ML-r²SCAN+U predicts that triclinic zinc oxide Zn$_{6}$O$_{11}$ in P-1, No. 2 has a stiffness matrix element C$_{66}$ of 44.6 GPa. ML-r²SCAN+rVV10 gives Ca2AgN in R-3m a m$_{h}$* (ab plane) of 1.49 m₀. ML-DFT (r2SCAN) predicts that tetragonal intermetallic Ta$_{3}$CuPt$_{2}$ in I-4m2, No. 119 has an E(lowest non-FM order) − E(FM) of 1 meV per magnetic atom. ML-hybrid DFT (HSE06) gives B16H12BrNO3 in P-1 an estimated SOC-corrected band gap of 4.93 eV. ML-r²SCAN shifted to the HSE06 gap gives orthorhombic sodium lanthanum gold oxide NaLa$_{4}$AuO$_{8}$ in Cmmm, No. 65 a direct-transition absorption onset at α = 10 × 10⁴ cm⁻¹ of 5.05 eV. ML-DFT (r2SCAN) gives La6Zr4Ti3Al2Co7Sn3 in I4/mmm a resistivity–mean free path product (ρλ) of 31.7 ×10⁻¹⁶ Ω m². ML-DFT (r2SCAN) gives CeThO4 in Pmmn a highest LO frequency of the IR-active modes of 612 cm^-1. ML-r²SCAN+rVV10 predicts that a film of K(110) on Mo-terminated MoB$_{2}$(0001) (remark: this method failed a lab check) has a work of adhesion (limited to the metal's work of cohesion) of 0.261 J/m2.